To the reader: each result here is what a machine-learned model estimates the named functional would give, not a calculation or measurement. Some random noise has been added.

For the capture energy (drop in energy on adding one neutral interstitial to the neutral cluster) of molybdenum at an interstitial site attached to the vacancy-dopant cluster In4V in diamond-cubic Ge (Fd-3m), ML-estimated HSE06 yields 1.7 eV.
The table lists the ML-estimated HSE06 sequential binding energy (energy with which the preformed neutral cluster holds one further neutral interstitial) for a single scandium interstitial trapped by a monovacancy with one C substituted in its first shell in diamond cubic silicon (No. 227) as 4.52 eV.
Entry for the O_Si-Pd_Si complex in silicon: ML-estimated HSE06 binding energy of the complex (isolated defects minus complex) for neutral defects = 2.21 eV.
The binding energy E_b (neutral defects, positive = bound) for a defect pair of substitutional Mn and Al at an interstitial site in diamond cubic elemental silicon, according to ML-estimated HSE06, is 2.6 eV.
Note that the ML-estimated HSE06 pair binding energy (neutral defects, energy cost of separating the pair) for Fe(i)–Nb(i) in zinc-blende Si0.5Ge0.5 (chemically ordered alloy) is 1.1 eV.
